# ML estimates for materials that may not exist

| crystal | symmetry | method | result |
|---|---|---|---|
| Ca2Y2Al3Ga3 | Cmcm, no. 63 | ML-r2SCAN | ε″ (interband, 0.75 eV) 32 |
| K2Cd6Sn3 | P-62m, no. 189 | ML-r2SCAN | ρλ product along the least favorable axis 108 ×10⁻¹⁶ Ω m² |
| Nb3IrAu2Ag3 | P-62m, no. 189 | ML-r2SCAN | ħω of the lowest plasmon 12 eV |
| cubic CoSi (100)/hexagonal SrCuAs (11-20) stack, coincidence cell 3 | - | ML-r2SCAN+rVV10 | interface dipole 1.2 eV |